Every entry in this file is a machine-learned estimate of what the listed functional would return, not a calculated or measured result. Some random noise has been added.

Based on ML-r2SCAN+rVV10, the work of separation after relaxation for B-type pentoxide-type Ta2O5(100) coated with Pd(111), with N at an areal density of 6.6 nm^-2 at the boundary (remark: this method failed a lab check: a work of adhesion's change between two substrates) is estimated at 0.5 J/m2.
When a layer of Co(0001) on a substrate of rock salt-type TaN(110) with O at an areal density of 11.0 nm^-2 sandwiched between them (remark: this method has passed no lab check, and failed one on pairs that react) is treated with ML-r2SCAN+rVV10, the relaxed work of separation (cost per unit area of detaching the film, with the impurity on the more favourable face) is 1.1 J/m².
This section concerns the Cd(0001)/CaO(110) (rock salt structure) interface with 4.4e14 atoms/cm² of Cl (remark: this method failed a lab check: a work of adhesion's change between two substrates), whose work of separation (relaxed, with the impurity staying on whichever surface gives the lower energy) in ML-r2SCAN+rVV10 is 1.7 J/m².
In ML-r2SCAN+rVV10, the film-substrate work of separation (including relaxation, with the impurity remaining on the surface where it is more stable) associated with an overlayer of Ag(111) on fluorite-type CoSi2(111) with O at 0.17 monolayer coverage at the buried interface (remark: this method has passed no lab check, and failed one on pairs that react) is 1.75 J/m2.
